* WBaSN2 (space group C2221): ML-r2SCAN universal anisotropy factor AU 1.31